Estimates from a network trained on simulations for possibly hypothetical materials

[ML-r2SCAN+U] AsCr₃H₄O₈ (Pnma): energy of formation = -1.7 eV/atom
[ML-DFT (r2SCAN)] AuZrNiPt (I4/m): energy of formation = -0.7 eV/atom
[ML-DFT (r2SCAN)] Rh₂Sc₂Sn (C2/c): energy of formation = -0.9 eV/atom
[ML-r2SCAN+U+rVV10] I₆In₂MnPb (R3): energy of formation = -0.6 eV/atom
[ML-DFT (r2SCAN)] Ga₁₀TiZn₂ (Cmcm): energy of formation = 0.0 eV/atom
[ML-r2SCAN+U] CoCrH₂O₄ (C2/m): energy of formation = -1.6 eV/atom
[ML-r2SCAN+rVV10] F₆OSnTi (Cc): energy of formation = -3.1 eV/atom
[ML-DFT (r2SCAN)] Al₄NiSc₂Si₂ (I4/mmm): energy of formation = -0.6 eV/atom
[ML-r2SCAN+U] Zn2HfO4 (R-3m): energy of formation = -2.5 eV/atom
[ML-DFT (r2SCAN)] Ta2V3Mn (P63/mmc): energy of formation = -0.2 eV/atom
[ML-DFT (r2SCAN)] CuO₁₆W₄Zn₃ (P2): energy of formation = -2.0 eV/atom
[ML-hybrid DFT (HSE06)] BiGeTe₃ (Pc): energy of formation = -0.1 eV/atom